At the ML-DFT-HSE06 level, amorphous Si-Nb-Y-O-N (cation ratio Si:Nb:Y = 41:37:22, N/(N+O) = 0.29) (remark: a learned potential made the glass) shows an estimated E_gap (incl. tail states) of 3.33 eV. According to ML-DFT-r2SCAN, amorphous Si56Sr44 oxide (remark: a learned potential made the glass) has an estimated E_gap (incl. tail states) of 4.28 eV. According to ML-DFT-HSE06, amorphous Al–As–Se–S (15 at.% Al, 8 at.% As, 24 at.% Se and 53 at.% S) (remark: a learned potential made the glass) has an estimated E_g (without band tails) of 2.32 eV. According to ML-r2SCAN+D3, amorphous Ga–Ge–Sb–S (19 at.% Ga, 4 at.% Ge, 8 at.% Sb and 69 at.% S) (remark: a learned potential made the glass) has an estimated E_g (without band tails) of 1.71 eV. According to ML-DFT-r2SCAN, amorphous AlMgLaSiOx (Al:Mg:La:Si = 53:25:11:11) (remark: a learned potential made the glass) has an estimated E_gap (incl. tail states) of 4.06 eV. According to ML-DFT-r2SCAN, amorphous Si-Y-O-N (cation ratio Si:Y = 84:16, N/(N+O) = 0.34) (remark: a learned potential made the glass) has an estimated E_gap (incl. tail states) of 3.59 eV. At the ML-DFT-HSE06 level, amorphous La-Si-O-N (cation ratio La:Si = 63:37, N/(N+O) = 0.25) (remark: a learned potential made the glass) shows an estimated E_gap (incl. tail states) of 4.06 eV. At the ML-DFT-HSE06 level, amorphous Al–Sb–Se–S (7 at.% Al, 36 at.% Sb, 15 at.% Se and 42 at.% S) (remark: a learned potential made the glass) shows an estimated E_g (without band tails) of 2.13 eV. At the ML-DFT-r2SCAN level, amorphous SiYTaOx (Si:Y:Ta = 60:29:11) (remark: a learned potential made the glass) shows an estimated E_gap (incl. tail states) of 4.26 eV. At the ML-DFT-HSE06 level, amorphous Ge–Sb–Te–S (21 at.% Ge, 17 at.% Sb, 55 at.% Te and 7 at.% S) (remark: a learned potential made the glass) shows an estimated E_g (without band tails) of 1.32 eV. According to ML-DFT-r2SCAN, amorphous AlSrTaOx (Al:Sr:Ta = 46:31:23) (remark: a learned potential made the glass) has an estimated E_gap (incl. tail states) of 4.15 eV. According to ML-DFT-r2SCAN, amorphous Ga60Al40 oxynitride with 28% N (remark: a learned potential made the glass) has an estimated E_gap (incl. tail states) of 2.62 eV. At the ML-DFT-HSE06 level, amorphous Sb65Sc31Ti4 oxynitride with 10% N (remark: a learned potential made the glass) shows an estimated E_gap (incl. tail states) of 3.32 eV. According to ML-r2SCAN+D3, amorphous Ga16Ge13S48Se23 (remark: a learned potential made the glass) has an estimated E_g (without band tails) of 1.82 eV. According to ML-DFT-HSE06, amorphous Ga–Ge–Se (52 at.% Ga, 21 at.% Ge and 27 at.% Se) (remark: a learned potential made the glass) has an estimated E_g (without band tails) of 1.87 eV. At the ML-DFT-HSE06 level, amorphous As–Sb–Se (11 at.% As, 15 at.% Sb and 74 at.% Se) (remark: a learned potential made the glass) shows an estimated E_g (without band tails) of 1.71 eV.